Machine-learning estimates, not calculations

compound, theory, remark, work of separation [J/m²]
R32 Ni3S2(01-12) on Pm-3m NbIr3(100), ML-predicted r2SCAN+rVV10, -, 3.82
P63/mmc Tc(0001) on P63/mmc Zr(10-10), ML-predicted r2SCAN+rVV10, -, 4.43
film of P42/mnm RuO2(100) on P212121 BaSiO3(001), ML-predicted r2SCAN+rVV10, this method failed a lab check: work of separation, 1
Fm-3m NbC(100) on Pm-3m CoGa(110), ML-predicted r2SCAN+rVV10, -, 2.22
film of Cmmm Ta5B6(010) on P21/c Ag2SiS3(001), ML-predicted r2SCAN+rVV10, this method failed a lab check: work of separation, 1.38
film of Pm-3m HfRu(100) on Fd-3m Gd2Ti2O7(100), ML-predicted r2SCAN+rVV10, this method failed a lab check: work of separation, 2.38
C2/c LuNbO4(010) on P21/c LaVO4(001), ML-predicted r2SCAN+rVV10, -, 1.05
film of Fm-3m CaO(100) on P21/c Ag2SiS3(001), ML-predicted r2SCAN+rVV10, -, 0.68
I4/mmm HfH2(112) on I-43d Cu15Si4(100), ML-predicted r2SCAN+rVV10, -, 2.77
P42/mnm Ti2N(110) on Imma Ca3GeO(110), ML-predicted r2SCAN+rVV10, this method failed a lab check: work of separation, 1.53
film of P-3m1 Ag2F(10-10) on Pnma SrHfO3(010), ML-predicted r2SCAN+rVV10, this method failed a lab check: work of separation, 1.71
Mo2C(111) (ζ-Fe2N structure) with a La(001) overlayer, ML-predicted r2SCAN+rVV10, "this method has passed no lab check, and failed one on pairs that react", 3.08
film of P63/mmc Be(10-11) on Im-3m Mo(110), ML-predicted r2SCAN+rVV10, -, 4.67
film of P4/nmm HfSiS(001) on Fm-3m KI(100), ML-predicted r2SCAN+rVV10, this method failed a lab check: work of separation, 0.27
4H SiC(11-20) on Pnna SnWO4(010), ML-predicted r2SCAN+rVV10, -, 1.23
film of P-3m1 BaMg2Sb2(10-11) on Cmc21 BaZnF4(110), ML-predicted r2SCAN+rVV10, -, 0.88
film of Pm-3m LaSn3(111) on P-6m2 MoP(10-11), ML-predicted r2SCAN+rVV10, -, 2.4
film of P6/mmm NbB2(0001) on Fm-3m PtIn2(111), ML-predicted r2SCAN+rVV10, -, 2.97
Fm-3m Th(111) on P-6m2 NbN(10-10), ML-predicted r2SCAN+rVV10, -, 3.42
film of P-3m1 MgI2(0001) on Fm-3m Cs2SnCl6(111), ML-predicted r2SCAN+rVV10, -, 0.2
film of P4/mbm Mo3B2(110) on F-43m GaSb(110), ML-predicted r2SCAN+rVV10, this method failed a lab check: work of separation, 2.69
Ca(111) on Ta-ended Ta2N(0001) (ε-Fe2N structure), ML-predicted r2SCAN+rVV10, "this method has passed no lab check, and failed one on pairs that react", 2.46
I4/mcm Ta2Si(101) on Pbca HfO2(001), ML-predicted r2SCAN+rVV10, this method failed a lab check: work of separation, 2.24
P213 PtAl(110) on P4132 Mo3Al2C(110), ML-predicted r2SCAN+rVV10, -, 4.16